Q: What does ML-r2SCAN+U, with HSE06's ε∞ give for CrCuO₄ in No. 63?
A: The static relative permittivity is 8.8.

Q: What does ML-r2SCAN with HSE06 band edges give for S_O in BiCsO₂ in No. 57 (remark: further charges may be stable)?
A: The ε(0/1+) − Ev is 0.91 eV.

Q: What does ML-r2SCAN+rVV10 give for bilayer Sr2CoO2I2 (remark: this method failed a lab check)?
A: The work of separation is 0.281 J m⁻².

Q: What does ML-r2SCAN+rVV10 give for amorphous Si67B33 at 2.283 g/cm³ (remark: a learned potential made the glass)?
A: The modulus of elasticity is 132 GPa.

Q: What does ML-r2SCAN give for Va_Y⁰ in Cl₅GaLaSiY in No. 14 (yttrium chemical potential at its upper limit)?
A: The formation energy is 4.60 eV.

Task: estimate the ML-r2SCAN with HSE06 band edges result for Mg_La in AlLa₃N₄ in No. 8 (remark: further charges may be stable).
Answer: ε(1-/0) − Ev 0.34 eV

Task: estimate the ML-r2SCAN result for the (110) facet of Au₄Mg₃Sn in No. 123.
Answer: vacuum work function 4.20 eV

Q: What does ML-r2SCAN give for FePuSi₂ in No. 63?
A: The predicted energy gap is 0.00 eV.